- LaPtIn4 [No. 63], (1 0 0) face: ML-r2SCAN+rVV10 work function 4.09 eV
- Ba2PN3 [No. 118]: ML-r2SCAN+rVV10 modulus of rigidity 39.0 GPa
- Pd5Sn7 [No. 12], (4 0 -1) face: ML-RPBE γ_surf 0.49 J/m2
- SrCd2Si2O7 [No. 31]: ML-DFT (r2SCAN) effective mass (holes) 4.3 m_e
- LiCaInF6 [No. 102]: ML-DFT (r2SCAN) conduction-band effective mass 0.69 m_e
- BaSrAlTaO6 [No. 216], Al and Sr on each other's sites, charge: 0: ML-DFT (r2SCAN) antisite pair formation energy (nearby sites) 6.20 eV
- RuGe4P4 [No. 1], (2 0 1) face, from the bulk band edges: ML-hybrid DFT (HSE06) valence band maximum below the vacuum level 5.52 eV
- Sc2(TeO3)3 [No. 216]: ML-DFT (r2SCAN) ΔHf -2.05 eV per atom
- interface of ZnSe with In0.625Al0.125Ga0.25As0.25P0.75, strained to GaSb (001): ML-HSE06 with spin–orbit coupling (remark: this method failed a lab check) CBO (second layer relative to the first layer) -0.14 eV
- TbRePd [P6/mmm], (11-22) surface: ML-DFT (r2SCAN) γ_surf 1.80 J/m2
- Nb2GaFe3 [No. 194]: ML-DFT (r2SCAN) ħω_p 2.19 eV
- BaNb2Sn [No. 63]: ML-DFT (r2SCAN) modulus of rigidity 22.4 GPa
- In0.1875Ga0.8125As0.3125P0.6875/In0.1875Ga0.8125As on Al0.875Ga0.125As(110): ML-HSE06 with spin–orbit coupling (remark: this method failed a lab check) VBO (first layer relative to the second layer) -0.35 eV
- GaN (0001) with a LaPb3 overlayer: ML-DFT (r2SCAN) interfacial energy 0.84 J/m2
- VGa2 [I4/mmm], (110) surface: ML-RPBE DFT-RPBE adsorption energy E_ads of H -0.03 eV
- ZnP2O6 [No. 15], silicon in an interstitial position (Si_i), at the defect's most favorable μ limit: ML-r2SCAN with HSE06 band edges (remark: further charges may be stable) formation energy ΔEf with the Fermi level at the center of the bandgap 4.87 eV